Learned estimates of DFT results for materials that may not exist

- Cd2Ge3O8 (space group C2, monoclinic): ML-r2SCANh low-frequency dielectric constant 10.8
- FeIrAsO6 (space group P-31c, trigonal): ML-r2SCAN (remark: without LO-TO splitting) ω_max(Γ) 696 cm⁻¹
- Cs2CdZrTe4 (space group Fddd, orthorhombic): ML-r2SCAN+rVV10 formation enthalpy -1.06 eV per atom
- ScRh/GaSb(001): ML-r2SCAN γ_int 0.51 J/m2
- MnTcO4 (space group Cmmm, orthorhombic): ML-r2SCAN predicted electronic band gap 0.00 eV
- HgxZn1−xSe (x = 0.1875)–AlAs1−xPx (x = 0.8125) heterointerface, coherently strained to (001)-oriented InP: ML-HSE06 with spin–orbit coupling (remark: this method failed a lab check) valence band lineup (Hg0.1875Zn0.8125Se measured from AlAs0.1875P0.8125) -0.10 eV
- Co4IrAl5 (space group P4/mmm, tetragonal): ML-r2SCAN ħω_p 3.77 eV
- Li8Sm3MgSbSe8 (space group Imm2): ML-HSE06 (remark: 4f levels left out) predicted electronic band gap 1.56 eV
- O7P2Zn2 (space group C2/m), B substituting for Zn, under the most favorable growth conditions for the defect: ML-r2SCAN with HSE06 band edges (remark: further charges may be stable) formation energy ΔEf with the Fermi level at the center of the bandgap 1.04 eV
- Sr2CoAuC (space group P3m1, trigonal): ML-r2SCAN ħω_p 2.80 eV
- Na3NbO4 (space group P-3m1, trigonal), Na vacancy (V_Na) diffusion, ion charge: 1, path: the easiest: ML-HSE06 on a learned potential's paths E_mig 0.39 eV
- BaBe7Fe21CuO37 (space group P21, monoclinic): ML-r2SCAN+U and HSE06 low-frequency dielectric constant 14.7
- monolayer GaTe in contact with AuAl2(111): ML-r2SCAN+rVV10 with HSE06 band edges (remark: this method failed a lab check) n-type barrier height 0.56 eV
- CaBe4O5 (space group C2, monoclinic): ML-r2SCAN B0 160 GPa
- Mg2SiO4 (0001) (space group P-3m1, trigonal), from the bulk band edges: ML-HSE06 VBM depth below vacuum 5.28 eV
- La8Lu2Mg3Au (space group I4/mmm): ML-r2SCAN ħω_p 2.39 eV